Neural-network predictions for possibly hypothetical materials (not simulated directly):

Task: estimate the ML-r2SCAN+rVV10 shifted to the HSE06 gap result for Tl3Sr2PaTe6 (space group C2/m, no. 12).
Answer: photon energy at which the direct absorption coefficient reaches 10 μm⁻¹ 2.6 eV

Task: estimate the ML-r2SCAN+rVV10 shifted to the HSE06 gap result for CsPbHgBr6 (space group P312, no. 149).
Answer: photon energy at which the direct absorption coefficient reaches 10 μm⁻¹ 1.2 eV

Q: What does ML-r2SCAN+rVV10 shifted to the HSE06 gap give for Cs4ZrSe4 (space group P4_2/nmc, no. 137)?
A: The photon energy at which the direct absorption coefficient reaches 10 μm⁻¹ is 3.9 eV.

Q: What does ML-r2SCAN shifted to the HSE06 gap give for SrBeSiO4 (space group P4_122, no. 91)?
A: The photon energy at which the direct absorption coefficient reaches 10 μm⁻¹ is 8.0 eV.